| formula | space group | theory | reflectivity at the dip [%] |
|---|---|---|---|
| Mo4RhIn5 | R-3m | ML-r2SCAN | 47.8 |
| ordered Mo3In0.25Ga0.75 | #47 | ML-r2SCAN | 56.8 |
| Ca4TiB3PdPb2 | #12 | ML-r2SCAN | 41.8 |
| Ca2MgPd3Al4 | P-4m2 | ML-r2SCAN | 49.0 |
| La5Mg4Sc3Pd2 | #123 | ML-r2SCAN | 49.6 |
| NbMoAl6 | #123 | ML-r2SCAN | 48.8 |
| SrLa2PtAu | #107 | ML-r2SCAN | 30.4 |
| Th2Zr3NbPd4 | #107 | ML-r2SCAN | 52.5 |
| U2VSe6 | #12 | ML-r2SCAN+rVV10 | 28.1 |
| Sc6Ti5Ge | #71 | ML-r2SCAN | 46.0 |
| Mg3AuGa3 | C2/m | ML-r2SCAN | 60.6 |
| N2Ag4Mg3Sb | #115 | ML-r2SCAN | 35.7 |
| LaZn2 | P6/mmm | ML-r2SCAN | 55.4 |
| Mg2SiSn2BiAu3 | #162 | ML-r2SCAN | 57.3 |
| Ca2Ge4GaSn3 | #115 | ML-r2SCAN | 57.1 |
| Ba2Ag3Bi2 | #12 | ML-r2SCAN+rVV10 | 40.7 |
| Pt6Pb2Si | #189 | ML-r2SCAN | 54.2 |
| Ca3Hf2Mg8Sc4In3Cu3 | #107 | ML-r2SCAN | 49.5 |
| Nb2Rh | #164 | ML-r2SCAN | 60.2 |
| Sr2Sn2BiC4O | #11 | ML-r2SCAN+rVV10 | 30.0 |
| SrCa2Hf4Ag7Pt6 | #166 | ML-r2SCAN | 39.5 |
| Th2Sn | I4/mcm | ML-r2SCAN | 59.8 |
| Sr3HfZn | Fmmm | ML-r2SCAN | 45.6 |
| ScTiNiPt | #216 | ML-r2SCAN | 35.2 |
| FRu2In9 | #191 | ML-r2SCAN | 52.4 |
| Ta5Mn2In5Fe3Ni5 | #119 | ML-r2SCAN | 47.6 |
| InSb2Se6 | #150 | ML-r2SCAN | 33.6 |
| ZrNi2Mg | #123 | ML-r2SCAN | 42.7 |
| Sc3Ni3SiP2 | P-62m | ML-r2SCAN | 42.3 |
| Ba2CaLa2Ga4Sb12Pd9 | #156 | ML-r2SCAN+rVV10 | 44.3 |
| Sr4ZnPd3 | #25 | ML-r2SCAN | 41.1 |
| Lu5Ge3Pd | P63/mcm | ML-r2SCAN | 43.8 |